At the ML-r2SCAN+rVV10 level, scheelite-type SrZnF4 (101) on top of tetragonal SnO2 (110) (remark: this method failed a lab check) shows a separation work of 1.57 J m⁻².
According to ML-r2SCAN+rVV10, cubic RuAl (100) on top of bcc W (100) (remark: this method failed a lab check) has a separation work of 6.96 J m⁻².